These notes report only estimates from a machine-learned model of what the named methods would give, not calculations or measurements. Some random noise has been added.

Within surrogate r²SCAN, the interfacial dopant segregation energy for one F atom in an interstitial position at the interface of SiGe(110) with an overlayer of Mo3Ge (A15) (remark: an idealized interface) comes to about -0.2 eV.
The surrogate r²SCAN number for the segregation energy (final minus initial energy as the dopant leaves the semiconductor interior for the best interface site) of the Ni3Si/SiGe(001) heterointerface hosting Li at an interstitial site (remark: an idealized interface) is about -1.3 eV.
For reference, the surrogate r²SCAN interface segregation energy for the PtGe/Si(111) heterointerface hosting an interstitial S atom (remark: an idealized interface) is about -1.6 eV.
The surrogate r²SCAN data give the best-site segregation energy for the Al-on-Si substitution at the buried interface of Ti3Pt5-covered Si(111) (remark: an idealized interface) as -1.47 eV.
Method: surrogate r²SCAN; property: segregation energy; structure: a-HfO1.22N0.52 on SiGe(001) with one N atom in place of a host Si atom at the interface (remark: an idealized interface; a learned potential made the glass); value: -1.71 eV.
The predicted best-site segregation energy (interface minus semiconductor interior) for the ZrPt3/Si(111) heterointerface hosting Cl at an interstitial site (remark: an idealized interface), using surrogate r²SCAN, is about -2.8 eV.
The solute segregation energy (energy with the dopant at its preferred interface site less that with it in the semiconductor) obtained with surrogate r²SCAN for Ga at a site normally held by Si at the interface of Si(111) with an overlayer of PtGe (MnP type) (remark: an idealized interface) is -0.99 eV.
The bulk-to-interface transfer energy (dopant energy at the best interface site minus that in the semiconductor) that surrogate r²SCAN assigns to the a-Hf0.6Mg0.4O1.6/Si(001) heterointerface hosting Mo at an interstitial site (remark: an idealized interface; a learned potential made the glass) is 0.1 eV.
Based on surrogate r²SCAN, the best-site segregation energy (interface minus semiconductor interior) for one S atom in place of a host Si atom at the interface between a-Ta0.7Ga0.3O2.2 and Si(001) (remark: an idealized interface; a learned potential made the glass) is estimated at -1.3 eV.
The surrogate r²SCAN best-site segregation energy for the B-on-Si substitution at the Si(110) face beneath a layer of Yb (fcc) (remark: an idealized interface) is about -1.1 eV.
Applied to the Ti_i defect at the boundary between SiGe(001) and a film of a-Ti0.8Si0.2O2 (remark: an idealized interface; a learned potential made the glass), surrogate r²SCAN gives the segregation energy per dopant atom as -3.9 eV.
For a single Ni interstitial located at the Si(110)/Ca5Ge3 boundary (remark: an idealized interface), the surrogate r²SCAN segregation energy (best interface site versus semiconductor bulk, negative values favour pile-up) is -1.32 eV.
According to surrogate r²SCAN, the interfacial segregation energy (energy at the preferred interface site, taking the semiconductor interior as zero) for the N-on-Si substitution at the interface that SiGe(001) forms with Ag (remark: an idealized interface) equals about -1.68 eV.
At the surrogate r²SCAN level, the energy of segregation (dopant at the optimal interface site minus dopant in the semiconductor) for a single Mn interstitial at the interface between PtGe2 and Si(110) (remark: an idealized interface) is -1.82 eV.
For an interstitial Cr atom in the interfacial region of Fe3Si/Si(111) (remark: an idealized interface), we find the surrogate r²SCAN best-site segregation energy to be -2.49 eV.
Evaluating the segregation energy (negative when the best interface site is more stable than a site inside the semiconductor) for Se on the Si sublattice at the interface that Si(110) forms with NbGe2 (remark: an idealized interface) with surrogate r²SCAN gives about -2.6 eV.
Based on surrogate r²SCAN, the solute segregation energy (energy with the dopant at its preferred interface site less that with it in the semiconductor) for the a-Al2Ti2O7/Si(001) heterointerface hosting the Pd_i defect (remark: an idealized interface; a learned potential made the glass) is estimated at about -0.4 eV.
